Estimates for ideal, clean interfaces

C2/m TiO(20-1) on P4/mmm Sr2Nb5O9(001) by ML-r²SCAN+rVV10 -> interfacial work of separation 2.53 J/m²
I4/mmm TiAl3(101) on P4_12_12 TeO2(100) by ML-r²SCAN+rVV10 (remark: this method failed a lab check: work of separation) -> interfacial work of separation 3.07 J/m²
Pnma PtGe(011) on P6_3/mmc Sr(0001) by ML-r²SCAN+rVV10 -> interfacial work of separation 2.15 J/m²
Imm2 Cu2SnTe3(121) on I4/mcm Pt3Ge(101) by ML-r²SCAN+rVV10 -> interfacial work of separation 1.74 J/m²